ScSi6C4 (space group R-3m) by ML-DFT (r2SCAN) → electrical resistivity at 300 K 26 uOhm cm